Estimated by a model fitted to DFT

Formula	Space group	Case	Method	Remark	Result
Si (elemental silicon)	-	Be–In defect pair (Be_Si–In_Si)	estimated hybrid DFT (HSE06)	shallow levels aren't counted	(−/2−) double acceptor level above the valence band 0.58 eV
zinc-blende ZnSe	F-43m	Sc on Zn's site next to a vacancy of Zn	ML-hybrid DFT (HSE06)	-	association energy (energy released on pairing) for Sc_Zn (q = +1) + Vac_Zn (q = -2) ⇌ (Sc_Zn-Vac_Zn) (q = -1) 0.87 eV
CaF2	Fm-3m	vacancy of F next to interstitial Cu	estimated hybrid DFT (HSE06)	shallow levels aren't counted	(3+/2+) triple donor level below the conduction band 6.85 eV
InP (indium monophosphide)	-	complex of a Li-on-In substitution and vanadium at an interstitial site	ML-estimated hybrid DFT (HSE06)	-	association energy (energy released on pairing) for E_F = E_v + E_g/2 2.42 eV
cubic scandium sesquioxide	-	P–W defect pair (P_O–W_Sc)	surrogate hybrid DFT (HSE06)	shallow levels aren't counted	(2+/+) double donor level below the conduction band 2.94 eV
Ru (elemental ruthenium)	-	Ru-vacancy-assisted migration of Ru-site S	estimated DFT (r2SCAN)	-	migration barrier 1.72 eV
rutile GeO2	P42/mnm	Ag on Ge's site next to Te on O's site	ML-hybrid DFT (HSE06)	shallow levels aren't counted	(−/2−) double acceptor level above the valence band 2.68 eV
o-hafnium(IV) oxide	Pca2₁	Li–Lu defect pair (Li_Hf–Lu_Hf)	estimated hybrid DFT (HSE06)	shallow levels aren't counted	(0/−) acceptor level above the valence band 1.08 eV
zinc-blende boron monoarsenide	-	Cuᵢ migration, q=+2	surrogate hybrid DFT (HSE06)	-	migration barrier 1.32 eV
β-trisilicon tetranitride	-	Lu–Te defect pair (Lu_Si–Te_N)	ML-predicted hybrid DFT (HSE06)	-	association energy (energy released on pairing) for Lu_Si (q = -1) + Te_N (q = +1) ⇌ (Lu_Si-Te_N) (q = 0) 1.03 eV
4H-carborundum	-	Taᵢ migration, q=+3	ML-estimated DFT (r2SCAN)	-	migration barrier 2.29 eV
monoclinic zirconium(IV) oxide	-	Nᵢ migration, q=-1	ML-predicted hybrid DFT (HSE06)	-	migration barrier 2.15 eV